Rough figures, taken from calculations and perturbed at random

approximate r2SCAN gives interstitial F atoms in charge state -1 in θ-Al2O3 a kinetic barrier to long-range diffusion (along [0 1 0]) of 0.7 eV.
approximate r2SCAN gives manganese hopping via vacancies in Rh (space group Fm-3m) (fcc, on Rh's site, paired with a vacancy of Rh) a rate-limiting migration barrier (in all three dimensions) of 1.81 eV.
approximate HSE06 gives the 0 state of interstitially diffusing Pd in BAs (space group F-43m) (zinc-blende) a kinetic barrier to long-range diffusion (in all three dimensions) of 0.93 eV.
approximate HSE06 gives Pt in interstitial configuration, q = +2 in rhombohedral LiTaO3 a migration barrier (in all three dimensions) of 0.96 eV.
approximate r2SCAN gives the interstitial S atom [-2] in Y2O3 (space group Ia-3) (bixbyite) (remark: In r2SCAN a form with the displaced host atom further from the guest, or the host further rearranged, lies up to 1.1 eV below the lowest compact form) a migration barrier (in all three dimensions) of 2.05 eV.
approximate r2SCAN predicts that Ru in interstitial configuration [0] in 4H-SiC has a migration energy (within the (0 0 1) plane) of 1.43 eV.
approximate r2SCAN predicts that the +1 state of interstitially diffusing Au in CaF2 (space group Fm-3m) (fluorite-type) has a long-range migration barrier (in all three dimensions) of 1.01 eV.
approximate r2SCAN gives vacancy-mediated P_N (V_N partner) carrying total charge +1 in AlN (space group P63mc) (wurtzite) a kinetic barrier to long-range diffusion (within the (0 0 1) plane) of 4.79 eV.
approximate r2SCAN predicts that interstitial Au atoms in the -1 charge state in MgO (rock-salt) has a migration barrier (in all three dimensions) of 0.77 eV.
approximate r2SCAN gives the +1 state of the Al interstitial in cuprite Cu2O (remark: The r2SCAN search in the smaller supercell gave a path whose top lies 0.6 eV above this path's highest saddle in that same cell; r2SCAN's barrier changed by +0.35 eV from the smaller supercell to the larger, so it may not be converged in the cell's size; In r2SCAN a form with the displaced host atom further from the guest, or the host further rearranged, lies up to 0.2 eV below the lowest compact form) a migration barrier (in all three dimensions) of 0.92 eV.
approximate r2SCAN predicts that the 0 state of Zn_i in SnO (space group P4/nmm) (tetragonal) has a hopping barrier for long-range diffusion (within the (0 0 1) plane) of 0.24 eV.
approximate r2SCAN predicts that the interstitial Mo atom with charge +2 in GaAs (space group F-43m) (zinc-blende, unpaired electrons: 2) (remark: If the spin changes on the way, to 4 unpaired electrons, the barrier in r2SCAN could be as low as 1.17 eV; If the spin changes on the way, to 4 unpaired electrons, the barrier in HSE06 could be as low as 1.20 eV) has a hopping barrier for long-range diffusion (in all three dimensions) of 1.25 eV.
approximate r2SCAN gives Mg migration by the vacancy mechanism in Ti (space group P63/mmc) (hcp, on Ti's site, paired with a vacancy of Ti) a migration barrier (within the (0 0 1) plane) of 0.93 eV.
approximate r2SCAN gives Ag_int, q = +2 in rutile SnO2 (unpaired electrons: 1) a diffusion barrier (along [0 0 1]) of 0.34 eV.
approximate r2SCAN gives vacancy-mediated W_Co (V_Co partner) in CoSi2 (space group Fm-3m) (fluorite-type) a migration barrier (in all three dimensions) of 2.65 eV.
approximate HSE06 gives the +3 state of Sb in interstitial configuration in wurtzite BeO (remark: In r2SCAN a form with the displaced host atom further from the guest, or the host further rearranged, lies up to 0.1 eV below the lowest compact form) a migration barrier (in all three dimensions) of 2.22 eV.
approximate r2SCAN predicts that H migration by the interstitial mechanism in HfZrO4 (space group Pc) (ordered ferroelectric, charge +1) has a hopping barrier for long-range diffusion (within the (0 1 0) plane) of 1.23 eV.
approximate r2SCAN predicts that the Au_Ir-V_Ir pair in Ir (space group Fm-3m) (fcc) has a kinetic barrier to long-range diffusion (in all three dimensions) of 2.55 eV.
approximate HSE06 predicts that Hf atom at an interstitial site [+2] in rhombohedral YOF (unpaired electrons: 2) (remark: If the spin changes on the way, to 0 unpaired electrons, the barrier in r2SCAN could be as low as 3.91 eV) has a migration barrier (within the (0 0 1) plane) of 3.86 eV.
approximate HSE06 predicts that the +3 state of interstitial N atoms in anatase TiO2 has a hopping barrier for long-range diffusion (in all three dimensions) of 1.53 eV.
approximate HSE06 gives Ni in interstitial configuration with charge +1 in Si2N2O (orthorhombic, unpaired electrons: 1) a migration barrier (along [0 0 1]) of 0.4 eV.
approximate HSE06 predicts that cobalt migration by the interstitial mechanism in BN (space group P63/mmc) (hexagonal, charge +1, unpaired electrons: 2) has a rate-limiting migration barrier (within the (0 0 1) plane) of 0.85 eV.
approximate r2SCAN predicts that Ti on interstitial sites with charge +2 in garnet Y3Al5O12 (unpaired electrons: 2) has a migration barrier (in all three dimensions) of 0.93 eV.
approximate r2SCAN gives the interstitial Ta atom in charge state +2 in zinc-blende ZnTe (unpaired electrons: 3) (remark: The search reached its limit of time before it had tried every likely hop, so a lower path is likelier than usual; If the spin changes on the way, to 1 unpaired electrons, the barrier in r2SCAN could be as low as 1.74 eV) a rate-limiting migration barrier (in all three dimensions) of 1.73 eV.